Approximate values from a learned model for possibly hypothetical materials (not calculations).

C8H10O4 (001) surface (P-1, no. 2), from the bulk band edges by ML-r2SCAN → VBM depth below vacuum 5.61 eV
Ba2SrZn3I12 (P-1, no. 2) by ML-r2SCAN+rVV10 → predicted bandgap energy 3.36 eV
Ni2VSn (111) surface (Fm-3m, no. 225) by ML-r2SCAN+rVV10 → surface energy per unit area 2.01 J/m^2
YAg in contact with CdTe(001) by ML-r2SCAN → specific interface energy γi -0.94 J/m^2